Properties predicted by machine learning for known or invented materials (not simulated directly):

We ran an ML model of the study of adsorption in HSE06+D4 (starting from r²SCAN's structures) on Ag<sub>2</sub>CdSiS<sub>4</sub> (001) (I-42m, tetragonal) and found that its E<sub>ads</sub> of CO (HSE06+D4) is -0.31 eV.
We ran ML-r2SCAN on a neutral Am vacancy in Ca4AmO(BO3)3 (Cm) (Am-rich) and found that its formation enthalpy is 7.87 eV.
We ran an ML model of a dielectric-dependent hybrid with spin–orbit coupling on the LaGaO<sub>3</sub>/NaTa<sub>0.5</sub>Sb<sub>0.5</sub>O<sub>3</sub> heterojunction on SrTiO<sub>3</sub>(001) (remark: this method failed a lab check) and found that its conduction-band offset (second layer minus the first layer) is -0.90 eV.
We ran ML-r²SCAN+rVV10 on Ca<sub>2</sub>MnP<sub>2</sub> (Ibam, orthorhombic) and found that its predicted band gap is 1.12 eV.